Approximate values from a learned model for real and hypothetical materials:

crystal, space group, case, method, remark, trap level Et − Ev (0/-) [eV]
Sr3Ga2P4, C2/c, Fe on Ga's site, ML-r2SCAN with HSE06 band edges, further charges may be stable, 0.86